These calculated values have been blurred a little, so none is exact.

With the approximate r²SCAN functional, the energy of segregation from the silicon interior to the interface for substitutional Tl on Ge or Si sites at the Ge/Si(110) interface (1.59×10¹⁴ per cm²) works out to -0.29 eV.
For a system consisting of interfacial Ga-site B in the InAs/GaSb(001) heterostructure (1.33×10¹⁴ per cm²), the approximate HSE06 ΔE_seg (GaSb bulk → interface) is -0.07 eV.
Question: For interfacial As-site Bi in the AlAs/GaAs(001) heterostructure (0.78×10¹⁴ per cm²), what is the ΔE_seg (AlAs bulk → interface) in approximate r²SCAN? Answer: about -0.4 eV.
Using approximate HSE06, we find that the energy of segregation from the silicon interior to the interface for a substitutional As impurity (Ge or Si site) at the Si0.5Ge0.5-on-Si(110) interface (1.19×10¹⁴ per cm²) (remark: the alloy is an ordered stand-in) is about 0.13 eV.
For the ΔE_seg (GaAs bulk → interface) of Cu as an interstitial at the interface of GaAs on Ge(110) (1.46×10¹⁴ per cm²) (remark: another sort of site lies lower), approximate r²SCAN yields about -0.2 eV.
Approximate HSE06 predicts the ΔE_seg (Al0.5Ga0.5As bulk → interface) for interstitial F at the Al0.5Ga0.5As/GaAs(001) interface (1.56×10¹⁴ per cm²) to be -0.05 eV.
In approximate r²SCAN, the energy of segregation from the germanium interior to the interface associated with F_i at the Ge/Si(001) heterointerface (1.69×10¹⁴ per cm²) is about 0.0 eV.
Checked the approximate r²SCAN energy of segregation from the silicon interior to the interface for substitutional B on Ge or Si sites at the Ge/Si(001) interface (0.84×10¹⁴ per cm²) and got about -0.37 eV.
Checked the approximate HSE06 energy of segregation from the silicon interior to the interface for Sn in place of Si at the interface of GaP on Si(001) (1.69×10¹⁴ per cm²) and got about -0.02 eV.
Approximate r²SCAN puts the ΔE_seg (AlAs bulk → interface) for Sc substituting for Al or Ga at the AlAs/GaAs(001) interface (1.56×10¹⁴ per cm²) at about 0.05 eV.
In the case of Bi in place of Ge or Si at the interface of Ge on Si(110) (1.59×10¹⁴ per cm²), the energy of segregation from the germanium interior to the interface from approximate HSE06 is -0.01 eV.
Checked the approximate r²SCAN ΔE_seg (In0.5Ga0.5P bulk → interface) for F as an interstitial at the interface of In0.5Ga0.5P on GaAs(001) (1.56×10¹⁴ per cm²) and got about -0.22 eV.
Checked the approximate HSE06 ΔE_seg (GaAs bulk → interface) for interfacial As-site Se in the Al0.25Ga0.75As/GaAs(001) heterostructure (1.56×10¹⁴ per cm²) and got about 0.00 eV.
Approximate HSE06 puts the energy of segregation from the germanium interior to the interface for In_Ge at the GaAs/Ge(110) heterointerface (1.46×10¹⁴ per cm²) at -0.23 eV.
